Estimates, from a fitted model

ML-estimated band gap energy [eV]:
Cs0.15Ag0.85Cl = 3.22
Mg1.78Ti0.22N2 = 2.82
NaVCu2S4 = 1.46
Cu1.2Ag0.8ZnSnS4 = 1.54
GeLi2O8W3 = 1.44
BaPdCl3.9Br0.1 = 2.32
LaSeBiS2 = 0.56
NaNb2AsSe10 = 1.23